Approximate values from a learned model for possibly hypothetical materials

| Crystal | Symmetry | Functional | Plasma frequency [eV] |
|---|---|---|---|
| CsCuScS3 | Cmcm | ML-r2SCAN | 1.86 |